Surrogate-model predictions

Crystal & Symmetry & Case & Functional & Result \\
\hline
β-Si$_{3}$N$_{4}$ & - & calcium replacing silicon adjacent to an oxygen interstitial defect & ML-hybrid DFT (HSE06) & binding energy (positive if they attract) (Ca_Si(0) + O_i(0) → Ca_Si–O_i(0)) 1.66 eV \\
α-GaN & - & copper replacing gallium adjacent to niobium replacing gallium & ML-predicted hybrid DFT (HSE06) & binding energy (positive if they attract) (Fermi level at the valence band's top) 0.5 eV \\
wurtzite ZnO & P63mc & Ti on Zn's site next to interstitial N & ML-predicted hybrid DFT (HSE06) & binding energy (positive if they attract) (between neutral defects) 2.39 eV \\
sinoite (Si$_{2}$N$_{2}$O) & - & arsenic replacing nitrogen adjacent to carbon replacing nitrogen & surrogate hybrid DFT (HSE06) & binding energy (positive if they attract) (Fermi level at the conduction band's bottom) -0.27 eV \\